Surrogate-model predictions

ML-estimated hybrid DFT (HSE06) predicts that Mg on Ga's site next to Mo on Ga's site in zinc-blende GaAs [F-43m] has a pair binding energy for Fermi level at the valence band maximum (isolated defects minus complex) of 0.54 eV.

surrogate hybrid DFT (HSE06) gives the complex formed by an interstitial Na atom and an interstitial Cu atom (Na$_{\mathrm{i}}$–Cu$_{\mathrm{i}}$) in α-quartz silica [P3$_{2}$21] a pair binding energy for Cu$_{\mathrm{i}}$[+] + Na$_{\mathrm{i}}$[+] ⇌ (Cu$_{\mathrm{i}}$-Na$_{\mathrm{i}}$)[2+] (isolated defects minus complex) of -0.97 eV.

ML-estimated hybrid DFT (HSE06) gives the complex formed by a substitutional Ni impurity at the La site and a substitutional Lu impurity at the La site (Ni$_{\mathrm{La}}$–Lu$_{\mathrm{La}}$) in rhombohedral lanthanum aluminate [R$\bar{3}$c] a pair binding energy for Fermi level in the middle of the gap (isolated defects minus complex) of 0.06 eV.

ML-predicted hybrid DFT (HSE06) predicts that O on C's site next to Se on C's site in 4H-SiC [P63mc] has a pair binding energy for O$_{\mathrm{C}}$[0] + Se$_{\mathrm{C}}$[2+] ⇌ (O$_{\mathrm{C}}$-Se$_{\mathrm{C}}$)[2+] (isolated defects minus complex) of 1.22 eV.

ML-predicted hybrid DFT (HSE06) predicts that Mg on Si's site next to interstitial N in beta-Si3N4 [P63/m] has a pair binding energy for Mg$_{\mathrm{Si}}$[0] + N$_{\mathrm{i}}$[2+] ⇌ (Mg$_{\mathrm{Si}}$-N$_{\mathrm{i}}$)[2+] (isolated defects minus complex) of 3.04 eV.

ML-predicted hybrid DFT (HSE06) predicts that C on F's site next to Li on Ca's site in CaF2 [Fm-3m] has a pair binding energy for C$_{\mathrm{F}}$[2-] + Li$_{\mathrm{Ca}}$[-] ⇌ (C$_{\mathrm{F}}$-Li$_{\mathrm{Ca}}$)[3-] (isolated defects minus complex) of -0.79 eV.

surrogate hybrid DFT (HSE06) gives the complex formed by an interstitial H atom and a substitutional Ga impurity at the W site (H$_{\mathrm{i}}$–Ga$_{\mathrm{W}}$) in tungstenite (tungsten disulfide) [P6$_{3}$/mmc] a pair binding energy for Ga$_{\mathrm{W}}$[2-] + H$_{\mathrm{i}}$[+] ⇌ (Ga$_{\mathrm{W}}$-H$_{\mathrm{i}}$)[-] (isolated defects minus complex) of 1.48 eV.

ML-hybrid DFT (HSE06) predicts that the complex formed by a substitutional Sn impurity at the Al site and a substitutional Li impurity at the Al site (Sn$_{\mathrm{Al}}$–Li$_{\mathrm{Al}}$) in 2H-aluminum nitride has a pair binding energy for neutral pair from neutral constituents (isolated defects minus complex) of 4.34 eV.

estimated hybrid DFT (HSE06) gives the complex formed by a substitutional K impurity at the B site and a substitutional C impurity at the B site (K$_{\mathrm{B}}$–C$_{\mathrm{B}}$) in h-boron nitride a pair binding energy for Fermi level at the conduction band minimum (isolated defects minus complex) of 0.89 eV.

surrogate hybrid DFT (HSE06) gives the complex formed by a substitutional Mn impurity at the Zn site and a substitutional Br impurity at the S site (Mn$_{\mathrm{Zn}}$–Br$_{\mathrm{S}}$) in cubic zinc sulfide a pair binding energy for Fermi level in the middle of the gap (isolated defects minus complex) of 0.27 eV.

ML-hybrid DFT (HSE06) predicts that the complex formed by an interstitial Co atom and a substitutional Hf impurity at the Al site (Co$_{\mathrm{i}}$–Hf$_{\mathrm{Al}}$) in α-alumina [R$\bar{3}$c] has a pair binding energy for Hf$_{\mathrm{Al}}$[+] + Co$_{\mathrm{i}}$[2+] ⇌ (Hf$_{\mathrm{Al}}$-Co$_{\mathrm{i}}$)[3+] (isolated defects minus complex) of -0.83 eV.

ML-hybrid DFT (HSE06) gives the complex formed by an interstitial N atom and an interstitial Cu atom (N$_{\mathrm{i}}$–Cu$_{\mathrm{i}}$) in hexagonal lanthanum oxide a pair binding energy for Cu$_{\mathrm{i}}$[+] + N$_{\mathrm{i}}$[+] ⇌ (Cu$_{\mathrm{i}}$-N$_{\mathrm{i}}$)[2+] (isolated defects minus complex) of 0.35 eV.

surrogate hybrid DFT (HSE06) predicts that the complex formed by a substitutional K impurity at the In site and a substitutional Ga impurity at the P site (K$_{\mathrm{In}}$–Ga$_{\mathrm{P}}$) in zinc blende indium phosphide [F$\bar{4}$3m] has a pair binding energy for Ga$_{\mathrm{P}}$[+] + K$_{\mathrm{In}}$[2-] ⇌ (Ga$_{\mathrm{P}}$-K$_{\mathrm{In}}$)[-] (isolated defects minus complex) of 1.18 eV.

ML-hybrid DFT (HSE06) predicts that the complex formed by a substitutional P impurity at the Sn site and a substitutional I impurity at the O site (P$_{\mathrm{Sn}}$–I$_{\mathrm{O}}$) in cassiterite (tin dioxide) has a pair binding energy for I$_{\mathrm{O}}$[+] + P$_{\mathrm{Sn}}$[+] ⇌ (I$_{\mathrm{O}}$-P$_{\mathrm{Sn}}$)[2+] (isolated defects minus complex) of 0.27 eV.

ML-estimated hybrid DFT (HSE06) predicts that I on O's site next to Ti on Si's site in ZrSiO4 [I41/amd] has a pair binding energy for I$_{\mathrm{O}}$[+] + Ti$_{\mathrm{Si}}$[-] ⇌ (I$_{\mathrm{O}}$-Ti$_{\mathrm{Si}}$)[0] (isolated defects minus complex) of 1.27 eV.

ML-predicted hybrid DFT (HSE06) predicts that the complex formed by a substitutional Na impurity at the Zr site and a substitutional Ge impurity at the Zr site (Na$_{\mathrm{Zr}}$–Ge$_{\mathrm{Zr}}$) in ordered Hf$_{0.5}$Zr$_{0.5}$O$_{2}$ [Pc] (ordered arrangement of the alloy atoms) has a pair binding energy for neutral pair from neutral constituents (isolated defects minus complex) of 0.89 eV.

ML-predicted hybrid DFT (HSE06) predicts that the complex formed by an interstitial Cu atom and substitutional P (Cu$_{\mathrm{i}}$–P$_{\mathrm{Si}}$) in silicon-I has a pair binding energy for neutral pair from neutral constituents (isolated defects minus complex) of 0.45 eV.

ML-predicted hybrid DFT (HSE06) gives the complex formed by a substitutional Ti impurity at the Zr site and a substitutional Si impurity at the O site (Ti$_{\mathrm{Zr}}$–Si$_{\mathrm{O}}$) in monoclinic zirconia [P2$_{1}$/c] a pair binding energy for Fermi level at the conduction band minimum (isolated defects minus complex) of 0 eV.

surrogate hybrid DFT (HSE06) predicts that the complex formed by a substitutional Sc impurity at the Zn site and a substitutional S impurity at the O site (Sc$_{\mathrm{Zn}}$–S$_{\mathrm{O}}$) in wurtzite zinc oxide [P6$_{3}$mc] has a pair binding energy for neutral pair from neutral constituents (isolated defects minus complex) of -0.22 eV.

ML-estimated hybrid DFT (HSE06) predicts that the complex formed by an interstitial Cr atom and a substitutional Na impurity at the Ga site (Cr$_{\mathrm{i}}$–Na$_{\mathrm{Ga}}$) in zinc blende gallium phosphide has a pair binding energy for Na$_{\mathrm{Ga}}$[2-] + Cr$_{\mathrm{i}}$[+] ⇌ (Na$_{\mathrm{Ga}}$-Cr$_{\mathrm{i}}$)[-] (isolated defects minus complex) of 1.22 eV.

ML-predicted hybrid DFT (HSE06) gives Ca on Y's site next to interstitial Fe in cubic Y2O3 [Ia-3] a pair binding energy for Ca$_{\mathrm{Y}}$[-] + Fe$_{\mathrm{i}}$[+] ⇌ (Ca$_{\mathrm{Y}}$-Fe$_{\mathrm{i}}$)[0] (isolated defects minus complex) of 0.51 eV.

surrogate hybrid DFT (HSE06) predicts that the complex formed by an interstitial Be atom and a substitutional K impurity at the Hf site (Be$_{\mathrm{i}}$–K$_{\mathrm{Hf}}$) in o-hafnium oxide [Pca2$_{1}$] has a pair binding energy for Fermi level at the host's own trapped hole's level (isolated defects minus complex) of -0.08 eV.

ML-estimated hybrid DFT (HSE06) gives the complex formed by a N interstitial and an interstitial Be atom (N$_{\mathrm{i}}$–Be$_{\mathrm{i}}$) in wurtzite gallium nitride [P6$_{3}$mc] a pair binding energy for Be$_{\mathrm{i}}$[2+] + N$_{\mathrm{i}}$[0] ⇌ (Be$_{\mathrm{i}}$-N$_{\mathrm{i}}$)[2+] (isolated defects minus complex) of 1.01 eV.

estimated hybrid DFT (HSE06) gives Na on Ga's site next to interstitial Na in InGaZnO4 [P2/m] (an ordered alloy) a pair binding energy for neutral pair from neutral constituents (isolated defects minus complex) of 3 eV.